Output of a DFT surrogate for real and hypothetical materials.

formula & space group & functional & result \\
\hline
barium scandium gallium selenide (BaScGaSe$_{4}$) & P$\bar{4}$2m & ML-hybrid DFT (HSE06) & optical dielectric constant 5.47 \\
Cs$_{6}$K$_{4}$V$_{5}$Ag$_{5}$Se$_{20}$ & Fddd & ML-DFT (r2SCAN) & electronic contribution to the dielectric constant from r2SCAN 5.03 \\
MgCd$_{2}$AgRhSe$_{4}$S & Cc & ML-r2SCAN and r2SCAN+rVV10 & optical dielectric constant 8.9 \\
Cu$_{2}$HgGeS$_{4}$ & I$\bar{4}$2m & ML-HSEsol & optical dielectric constant 8.1 \\
C$_{7}$H$_{5}$NO$_{3}$S & P2$_{1}$/c & ML-hybrid DFT (HSE06) & optical dielectric constant 2.99 \\
NdGaO3 & Pnma & ML-PBE0 & optical dielectric constant 4.18 \\
Zn$_{4}$Ni$_{2}$P$_{3}$O$_{12}$F$_{3}$ & P2$_{1}$ & ML-DFT (r2SCAN) & optical dielectric constant 2.99 \\
Al$_{2}$Si$_{2}$O$_{7}$ & P4$_{3}$2$_{1}$2 & ML-hybrid DFT (HSE06) & optical dielectric constant 2.62 \\